Estimates for ideal, clean interfaces

TiAl (101) [P4/mmm] covered by Nb5Si3 (101) [I4/mcm] was studied in ML-r²SCAN+rVV10, where its interfacial work of separation equals 3.74 J/m². Within ML-r²SCAN+rVV10, P42/mnm RuO2(110) on Pm-3m LuMg(111) is found to have an interfacial work of separation of 5.26 J/m². Within ML-r²SCAN+rVV10, Cmcm AgCuS(010) on I4/mmm K2MgH4(001) is found to have an interfacial work of separation of 0.27 J/m². I4/mmm WSi2(101) on P4/mmm PdHg(110) was studied in ML-r²SCAN+rVV10, where its interfacial work of separation equals 2.56 J/m². Fm-3m Co2MnGa(100) on Fm-3m Na2Se(111) was studied in ML-r²SCAN+rVV10 (remark: this method failed a lab check: work of separation), where its interfacial work of separation equals 0.7 J/m². Ca(001) on NaF(110) (rock salt structure) was studied in ML-r²SCAN+rVV10 (remark: this method failed a lab check: a work of adhesion's change between two substrates), where its interfacial work of separation equals 0.71 J/m². NbP (001) [I41md] covered by NbAs2 (001) [C2/m] was studied in ML-r²SCAN+rVV10, where its interfacial work of separation equals 4.11 J/m². Within ML-r²SCAN+rVV10, I-42d CaGeN2(001) on I41/a BaWO4(001) is found to have an interfacial work of separation of 1.2 J/m². Within ML-r²SCAN+rVV10, Tb (10-10) [P63/mmc] covered by NdGa2 (0001) [P6/mmm] is found to have an interfacial work of separation of 2.83 J/m². Within ML-r²SCAN+rVV10, ThIr5 (11-21) [P6/mmm] covered by V2C (010) [Pbcn] is found to have an interfacial work of separation of 5.56 J/m². Within ML-r²SCAN+rVV10, Pm-3m PdCu3(110) on Pm-3m KZnF3(110) (remark: this method failed a lab check: work of separation) is found to have an interfacial work of separation of 0.65 J/m². Within ML-r²SCAN+rVV10, CaSnO3 (001) [Pnma] covered by SnO (001) [P4/nmm] is found to have an interfacial work of separation of 0.58 J/m². ZnAs (100) [Pbca] covered by TmTl (100) [Pm-3m] was studied in ML-r²SCAN+rVV10 (remark: this method failed a lab check: work of separation), where its interfacial work of separation equals 2.34 J/m². Within ML-r²SCAN+rVV10, GaSe (0001) [P63/mmc] covered by Ta (100) [Im-3m] (remark: this method failed a lab check: work of separation) is found to have an interfacial work of separation of 2.05 J/m². Sb2Se3 (100) [Pnma] covered by KO (110) [Cmce] was studied in ML-r²SCAN+rVV10, where its interfacial work of separation equals 0.47 J/m². Within ML-r²SCAN+rVV10, Ta2C (01-11) [P-3m1] covered by AuZn (100) [Pm-3m] is found to have an interfacial work of separation of 3.09 J/m². Ta2Ni (211) [I4/mcm] covered by W (110) [Im-3m] was studied in ML-r²SCAN+rVV10, where its interfacial work of separation equals 5.43 J/m². CaMg2Bi2 (10-11) [P-3m1] covered by NbTe2 (10-1) [C2/m] was studied in ML-r²SCAN+rVV10 (remark: this method failed a lab check: work of separation), where its interfacial work of separation equals 0.32 J/m². SrWO4 (112) [I41/a] covered by NbSi2 (10-11) [P6222] was studied in ML-r²SCAN+rVV10 (remark: this method failed a lab check: work of separation), where its interfacial work of separation equals 0.99 J/m². SrZnF4 (001) [I41/a] covered by Ca3Ti2O7 (100) [Cmc21] was studied in ML-r²SCAN+rVV10, where its interfacial work of separation equals 1.38 J/m². Within ML-r²SCAN+rVV10, Ca2Sn (001) [Pnma] covered by SrO (100) [Fm-3m] is found to have an interfacial work of separation of 0.71 J/m². Within ML-r²SCAN+rVV10, NbP (101) [I41md] covered by NbN (100) [Fm-3m] is found to have an interfacial work of separation of 2.47 J/m². Within ML-r²SCAN+rVV10, TaP (001) [I41md] covered by LaRh (111) [Cmcm] is found to have an interfacial work of separation of 3.28 J/m². Within ML-r²SCAN+rVV10, P42/mnm MoO2(001) on F-43m ZnS(100) (remark: this method failed a lab check: work of separation) is found to have an interfacial work of separation of 1.08 J/m².